Estimated by a model fitted to DFT

formula  theory  remark  W_sep [J/m²]
I4/mcm SrS2(100) on P4mm BaTiO3(100)  estimated r2SCAN+rVV10  -  1.1
RhSi(111)/SiTe2(10-10) stack  estimated r2SCAN+rVV10  -  2.4
Fe(111)/Ba2ZnSb2(110) stack  estimated r2SCAN+rVV10  this method failed a lab check: work of separation  1.4
PdCu3(111)/MoP(0001) stack  estimated r2SCAN+rVV10  -  4
Ag(111)/LiB3O5(100) stack  estimated r2SCAN+rVV10  this method failed a lab check: work of separation  0.5
Na(100)/Ta4N5(100) stack  estimated r2SCAN+rVV10  -  1.2
NiSi(001)/HfH2(112) stack  estimated r2SCAN+rVV10  -  3.7
Pm-3n W(100) on I4/mcm Ir3Si(001)  estimated r2SCAN+rVV10  -  6.8
I41/amd HfSiO4(101) on P3121 Se(10-10)  estimated r2SCAN+rVV10  -  0.6
ZrRu(100)/CoPt(101) stack  estimated r2SCAN+rVV10  -  4.8
Ti2AlN(0001)/TlI(010) stack  estimated r2SCAN+rVV10  this method failed a lab check: work of separation  1.3
I4/mcm Ta2Ni(211) on Pm-3m TbMg(100)  estimated r2SCAN+rVV10  -  3.4
Cu3Al(100)/Tm(10-10) stack  estimated r2SCAN+rVV10  -  2.9
Be(0001)/rock salt-type LiCl(110) interface  estimated r2SCAN+rVV10  this method failed a lab check: a work of adhesion's change between two substrates  0.3
BaMgF4(010)/AgScO2(0001) stack  estimated r2SCAN+rVV10  -  0.7
NbB2(0001)/HfS2(0001) stack  estimated r2SCAN+rVV10  this method failed a lab check: work of separation  2.1
Imm2 Cu2GeTe3(121) on P42/mnm MgF2(101)  estimated r2SCAN+rVV10  this method failed a lab check: work of separation  0.3
cubic BN(110)/GaF3(01-12) stack  estimated r2SCAN+rVV10  -  0.8
Pm-3m TiRu(100) on F-43m AlP(110)  estimated r2SCAN+rVV10  this method failed a lab check: work of separation  3.2
ZrNi3(10-10)/La2O2Te(102) stack  estimated r2SCAN+rVV10  this method failed a lab check: work of separation  1.7
Fe3Al2Si4(001)/AuZn(110) stack  estimated r2SCAN+rVV10  -  2.7
TaN(10-10) (P-62m)/Pd4Se(001) stack  estimated r2SCAN+rVV10  -  3.8
I-43d Y2C3(110) on I-42d ZnSnP2(110)  estimated r2SCAN+rVV10  this method failed a lab check: work of separation  2.3
V(110)/orthorhombic perovskite-type CaSnO3(001) interface  estimated r2SCAN+rVV10  this method failed a lab check: a work of adhesion's change between two substrates  4.5